According to ML-r2SCAN meta-GGA, AlW on amorphous HfO2 with 4.5 O/nm² between them (remark: a learned potential made the glass) has a unrelaxed work of separation of 3.17 J/m².
According to ML-r2SCAN meta-GGA, Pd3Ti on amorphous SiO2 (remark: a learned potential made the glass) has a unrelaxed work of separation of 0.64 J/m².
According to ML-r2SCAN meta-GGA, Al2O3 with a RhLa metal gate (remark: a learned potential made the glass) has a unrelaxed work of separation of 2.31 J/m².
At the ML-r2SCAN meta-GGA level, largely disordered Tl3Ni on amorphous Al2O3 with 4.5 O/nm² between them (remark: a learned potential made the glass) shows a unrelaxed work of separation of 1.73 J/m².
According to ML-r2SCAN meta-GGA, HfO2 with a crystalline Mo3AlN4 metal gate (remark: a learned potential made the glass) has a unrelaxed work of separation of 2.44 J/m².
According to ML-r2SCAN meta-GGA, W3Sr on amorphous HfSiO4 (remark: a learned potential made the glass) has a unrelaxed work of separation of 2.00 J/m².
According to ML-r2SCAN meta-GGA, crystalline Ni3V on amorphous HfO2 (remark: a learned potential made the glass) has a unrelaxed work of separation of 2.83 J/m².
At the ML-r2SCAN meta-GGA level, TcW on amorphous Al2O3 (remark: a learned potential made the glass) shows a unrelaxed work of separation of 2.33 J/m².